Crystal & Space group & Functional & Vibrational free energy (1000 K) [meV/atom] \\
\hline
Ru$_{7}$Sb$_{7}$O$_{30}$ & R-3 & ML-r2SCAN+U & -183 \\